A fitted model's guesses for known or invented materials (not first-principles results)

Calculations on crystalline CuNb on amorphous HfO2 with 4.5 O/nm² between them with ML-DFT (r2SCAN) (remark: a learned potential made the glass; this method failed a lab check) yield an effective work function of 4.25 eV.
With ML-r²SCAN+rVV10, we obtain for NdBO₃ (100) grown on CdAs₂ (100) (remark: this method failed a lab check) a work of separation of 0.75 J/m².